{"compound": "Sc6Re(CO2)2O3", "space_group": "P21212", "method": "ML-r2SCAN and PBEsol+U", "ε(0)": 22.8}
{"compound": "TiTeO4", "space_group": "P2/m", "method": "ML-r2SCAN+U and PBEsol+U", "ε(0)": 77}
{"compound": "Cu3Zn2O5", "space_group": "P-4m2", "method": "ML-r2SCAN", "ε(0)": 10.9}
{"compound": "hexagonal Sr2Mn2Ge3TeS12", "space_group": "P63/mmc", "method": "ML-r2SCAN+rVV10 and HSE06", "ε(0)": 12.0}
{"compound": "rhombohedral Ag3VO4", "space_group": "R-3", "method": "ML-r2SCAN+U", "ε(0)": 11.2}
{"compound": "monoclinic C28H20CoN8O12", "space_group": "C2", "method": "ML-r2SCAN", "ε(0)": 4.49}
{"compound": "monoclinic RbTi2F7", "space_group": "P2/m", "method": "ML-r2SCAN+U and HSE06", "ε(0)": 8.7}
{"compound": "CaGe(BO3)2", "space_group": "R-3", "method": "ML-r2SCAN+U and HSE06", "ε(0)": 8.5}
{"compound": "monoclinic BaCa7Si20O48", "space_group": "C2", "method": "ML-r2SCAN", "ε(0)": 7.2}
{"compound": "monoclinic InAsO3", "space_group": "Cc", "method": "ML-r2SCAN+D4", "ε(0)": 9.5}
{"compound": "orthorhombic C2HCuN4O2", "space_group": "P212121", "method": "ML-r2SCAN, with HSE06's ε∞", "ε(0)": 5.32}
{"compound": "tetragonal Mg4CoGe5O12F5", "space_group": "P4/nmm", "method": "ML-r2SCAN+U and HSE06", "ε(0)": 8.5}